Crystal; Space group; Case; Functional; Energy to exchange two nearby atoms [eV]
O12Sc6W; R-3; Sc–W exchange defect, charge: 0; ML-r2SCAN meta-GGA; 1.43
Cu2GaSc; Fm-3m; Cu–Ga exchange defect, charge: 0; ML-r2SCAN meta-GGA; 1.02
Ba3Mg3Ni2Pd; P-6m2; Mg–Ba exchange defect, charge: 0; ML-r2SCAN meta-GGA; 1.07
Ca2AuSb; Amm2; Au and Sb on each other's sites, charge: 0; ML-r2SCAN meta-GGA; 0.64
Ga3P4Sb; P-43m; Ga–Sb exchange defect, charge: 0; ML-r2SCAN meta-GGA; 0.08
As2CNbV; R-3m; As–C exchange defect, charge: 0; ML-r2SCAN meta-GGA; 2.98
Ga6Mn2P; P3m1; Ga–Mn exchange defect, charge: 0; ML-r2SCAN meta-GGA; 1.07
beta-As3V4; -; arsenic–vanadium anti-site defect pair, charge: 0; ML-r2SCAN meta-GGA; 4.90
Ba4NiO11V2; P-4m2; vanadium–barium anti-site defect pair, charge: 0; ML-r2SCAN meta-GGA; 5.63
TaW5Hf4; P4/mmm; Ta and W on each other's sites, charge: 0; ML-r2SCAN meta-GGA; -0.36
ScNi; P4/mmm; Sc and Ni on each other's sites, charge: 0; ML-r2SCAN meta-GGA; 2.67
CaNa3O14Y4; I4/mmm; Ca–Y exchange defect, charge: 0; ML-r2SCAN+U; 0.08
Cr2Mg3Sm4; P2/m; Mg–Sm exchange defect, charge: 0; ML-r2SCAN meta-GGA; 0.56
As2La4SiTe; P2/m; As–Si exchange defect, charge: 0; ML-r2SCAN+rVV10; -0.11
CuMgNi; P4/mmm; Cu–Ni exchange defect, charge: 0; ML-r2SCAN meta-GGA; -0.07
MgO5V2; Cmcm; magnesium–vanadium anti-site defect pair, charge: 0; ML-r2SCAN+U; 1.07